Throughout this document, values are a machine-learned model's estimates of what the named functional would produce, not calculations or measurements. Some random noise has been added.

In estimated DFT-HSE06, the trapping energy (energy released when the neutral cluster binds one more neutral interstitial) associated with Ge containing the Pd_i defect attached to a vacancy with two As on neighbouring lattice sites is about 2.8 eV.
The estimated DFT-HSE06 data give the interstitial binding energy (relative to the existing neutral cluster and a distant neutral interstitial, positive if bound) for a vacant site bordered by three Si in substitutional positions in α-Ge after capturing the Co_i defect as 4.63 eV.
For As on Ge's site next to Fe on Ge's site in zinc-blende SiGe (F-43m, an ordered alloy), the estimated DFT-HSE06 Eb (neutral defects, energy released on pairing) is 1.4 eV.
In estimated DFT-HSE06, the pairing energy (> 0 is attractive) for neutral defects associated with the Sc$_{Si}$–Cu$_{Si}$ pair in diamond cubic silicon is 1.9 eV.
The estimated DFT-HSE06 result for the complex binding energy for neutral defects (positive means attraction) of the silver–vacancy pair (Ag_Si–V_Si) in diamond cubic elemental silicon (#227) is 2.31 eV.
